A fitted model's guesses for known or invented materials (not simulated directly):

ML-r²SCAN with HSE06 band edges run on Hf2Ni/β-Ga2O3(-201) (remark: this method failed a lab check) finished: E_c − E_F at the interface = -0.3 eV
ML-r²SCAN with HSE06 band edges run on VIr/AlN(10-10) (remark: this method failed a lab check) finished: E_c − E_F at the interface = 2.8 eV
ML-r²SCAN with HSE06 band edges run on NbPt2/GaP(001) (remark: this method failed a lab check) finished: E_c − E_F at the interface = 1.2 eV
ML-r²SCAN with HSE06 band edges run on ErSi on 4H-SiC(0001) (remark: this method failed a lab check; 4f levels left out) finished: E_c − E_F at the interface = 1.1 eV
ML-r²SCAN with HSE06 band edges run on PdGa/AlN(0001) (remark: this method failed a lab check) finished: E_c − E_F at the interface = 2.7 eV
ML-r²SCAN with HSE06 band edges run on La5Si3 on AlN(000-1) (remark: this method failed a lab check) finished: E_c − E_F at the interface = 2.8 eV
ML-r²SCAN with HSE06 band edges run on Pt5Ga3 on Ge(001) (remark: this method failed a lab check) finished: E_c − E_F at the interface = 0.6 eV
ML-r²SCAN with HSE06 band edges run on AuAl2/AlN(000-1) (remark: this method failed a lab check) finished: E_c − E_F at the interface = 2.4 eV
ML-r²SCAN with HSE06 band edges run on TiAl/Ge(001) (remark: this method failed a lab check) finished: E_c − E_F at the interface = 0.4 eV
ML-r²SCAN with HSE06 band edges run on NbAl3/AlN(000-1) (remark: this method failed a lab check) finished: E_c − E_F at the interface = 1.7 eV
ML-r²SCAN with HSE06 band edges run on LaRh2/GaAs(001) (remark: this method failed a lab check) finished: E_c − E_F at the interface = 0.4 eV
ML-r²SCAN with HSE06 band edges run on Sc2Sb/SiGe(001) (remark: this method failed a lab check) finished: E_c − E_F at the interface = 0.3 eV
ML-r²SCAN with HSE06 band edges run on Er/c-BN(001) (remark: this method failed a lab check; 4f levels left out) finished: E_c − E_F at the interface = 3.5 eV
ML-r²SCAN with HSE06 band edges run on Ti2N/4H-SiC(0001) (remark: this method failed a lab check) finished: E_c − E_F at the interface = 1.3 eV
ML-r²SCAN with HSE06 band edges run on PdZn on CdZnTe2(110) (remark: this method failed a lab check) finished: E_c − E_F at the interface = 0.6 eV
ML-r²SCAN with HSE06 band edges run on ScRh/β-Ga2O3(-201) (remark: this method failed a lab check) finished: E_c − E_F at the interface = -0.3 eV
ML-r²SCAN with HSE06 band edges run on MoN/diamond(001) (remark: this method failed a lab check) finished: E_c − E_F at the interface = 4.1 eV
ML-r²SCAN with HSE06 band edges run on ZrNi on Ge(111) (remark: this method failed a lab check) finished: E_c − E_F at the interface = 0.4 eV
ML-r²SCAN with HSE06 band edges run on ZrSi/AlN(10-10) (remark: this method failed a lab check) finished: E_c − E_F at the interface = 2.5 eV
ML-r²SCAN with HSE06 band edges run on Sc3Si5/6H-SiC(000-1) (remark: this method failed a lab check) finished: E_c − E_F at the interface = 0.9 eV
ML-r²SCAN with HSE06 band edges run on ScIr2/SiGe(001) (remark: this method failed a lab check) finished: E_c − E_F at the interface = 0.6 eV
ML-r²SCAN with HSE06 band edges run on CuAl2/InP(001) (remark: this method failed a lab check) finished: E_c − E_F at the interface = 0.3 eV
ML-r²SCAN with HSE06 band edges run on Zr3Cu4Si2/Si(001), with interfacial Ge (remark: this method failed a lab check) finished: E_c − E_F at the interface = 0.3 eV
ML-r²SCAN with HSE06 band edges run on ScAs/Si(110), with interfacial H (remark: this method failed a lab check) finished: E_c − E_F at the interface = 0.5 eV